Crystal & Symmetry & Case & Theory & Remark & Transition level ε(+1/0) measured from the VBM [eV] \\
\hline
Fe2TiSi & Fm-3m & P-for-Si substitution (P_{Si}) & ML-r²SCAN with HSE06 band edges & further charges may be stable & 1.8 \\